{"formula": "Ba2AgO4", "sg": "#139", "xc": "ML-r2SCAN0", "static ε_r": 20.1}
{"formula": "rubidium tin tribromide", "sg": "#115", "xc": "ML-r2SCAN and r2SCAN+rVV10", "static ε_r": 22.4}
{"formula": "Cu3PS4", "sg": "I-42m", "xc": "ML-r²SCAN", "static ε_r": 10.7}
{"formula": "Bi2O2(CN2)", "sg": "#164", "xc": "ML-r²SCAN", "static ε_r": 47.6}
{"formula": "Cu2RaGeSe4", "sg": "Pmn21", "xc": "ML-r²SCAN", "static ε_r": 12.0}
{"formula": "Na4Li6Ni5O15", "sg": "Fddd", "xc": "ML-r2SCAN+U and HSE06", "static ε_r": 11.6}
{"formula": "Y3PaO7", "sg": "#63", "xc": "ML-r²SCAN", "static ε_r": 24.6}
{"formula": "ZnAu2F8", "sg": "#97", "xc": "ML-r²SCAN", "static ε_r": 5.05}
{"formula": "Mg5TiAl6Tl4O18", "sg": "#11", "xc": "ML-r2SCAN, with HSE06's ε∞", "static ε_r": 16.4}
{"formula": "Na3Lu6Te3IO7", "sg": "#37", "xc": "ML-HSE", "static ε_r": 14.2}
{"formula": "Zn4B6S12Te", "sg": "I-43m", "xc": "ML-r²SCAN", "static ε_r": 8.5}
{"formula": "dibarium stannate", "sg": "#14", "xc": "ML-r2SCAN+U, with HSE06's ε∞", "static ε_r": 17.2}